Estimated by a model fitted to DFT

{"formula": "wurtzite GaN", "case": "complex formed by Cu incorporated on the Ga sublattice and W incorporated on the Ga sublattice", "xc": "ML-predicted HSE", "pair binding energy (neutral defects, energy released on pairing) [eV]": 4.39}
{"formula": "β-Ga2O3", "sg": "C2/m", "case": "interstitial F next to interstitial Na", "xc": "ML-HSE", "pair binding energy ((F_i-Na_i)^1+ formed from F_i^0 + Na_i^1+, energy released on pairing) [eV]": 0.37}
{"formula": "4H-SiC", "case": "complex formed by a Li interstitial defect and a Na interstitial defect", "xc": "surrogate HSE", "pair binding energy ((Li_i-Na_i)^2+ formed from Li_i^1+ + Na_i^1+, energy released on pairing) [eV]": -0.16}
{"formula": "h-BN", "case": "complex formed by C incorporated on the B sublattice and Mo incorporated on the B sublattice", "xc": "ML-estimated HSE", "pair binding energy (Fermi level at the valence band maximum, energy released on pairing) [eV]": -2.02}